Surrogate-model predictions

formula & theory & remark & work of separation [J/m²] \\
\hline
film of SrO2(001) (I4/mmm) on BaTe3(001) (P-421m) & ML-r2SCAN+rVV10 & - & 0.24 \\
Im-3m Li(100) on Pm-3m CoGa(111) & ML-r2SCAN+rVV10 & - & 2.62 \\
film of ZrW2(110) (Fd-3m) on MgBe2N2(0001) (P-3m1) & ML-r2SCAN+rVV10 & this method failed a lab check: work of separation & 1.95 \\
Pd(001) bonded to Ca-terminated CaTiO3(010) & ML-r2SCAN+rVV10 & this method failed a lab check: a work of adhesion's change between two substrates & 1.39 \\
film of Sr3V2O8(0001) (R-3m) on Te2O5(10-1) (P21) & ML-r2SCAN+rVV10 & - & 0.71 \\
film of YMg(110) (Pm-3m) on ZrGe2(010) (Cmcm) & ML-r2SCAN+rVV10 & - & 2.92 \\
Fd-3m LaMg2(111) on Fm-3m TaC(100) & ML-r2SCAN+rVV10 & - & 2.12 \\
R-3m SrUO4(01-12) on P42/mnm TiO2(110) & ML-r2SCAN+rVV10 & - & 1.25 \\
film of ZrRu(100) (Pm-3m) on TiB(101) (Pnma) & ML-r2SCAN+rVV10 & - & 5.17 \\
film of Cu3Au(100) (Pm-3m) on Cs2S(100) (Pnma) & ML-r2SCAN+rVV10 & this method failed a lab check: work of separation & 0.53 \\
Al(001) bonded to IrO2(110) & ML-r2SCAN+rVV10 & this method has passed no lab check, and failed one on pairs that react & 3.86 \\
film of YB2(10-11) (P6/mmm) on MoSi2(001) (I4/mmm) & ML-r2SCAN+rVV10 & - & 2.73 \\